ML estimates for known or invented materials (not calculations).

Li3Cd2SiAs (space group P-4m2, tetragonal), (112) face
functional: ML-r2SCAN+rVV10
γ_surf: 0.7 J/m2

PrAg16In15Se32 (space group I-4, tetragonal), (110) face
functional: ML-r2SCAN
γ_surf: 0.4 J/m2